Machine-learning estimates, not calculations

formula & space group & case & theory & remark & result \\
\hline
alpha-quartz silicon dioxide & #154 & pair made of cadmium at the silicon position and boron at the silicon position (Cd_Si–B_Si) & surrogate DFT-HSE06 & shallow levels aren't counted & charge-state transition level (0/+) referenced to the VBM 0.34 eV \\
monoclinic zirconium oxide & - & pair made of zinc at the zirconium position and silicon at the zirconium position (Zn_Zr–Si_Zr) & ML-predicted DFT-HSE06 & shallow levels aren't counted & charge-state transition level (+/2+) referenced to the VBM 0.26 eV \\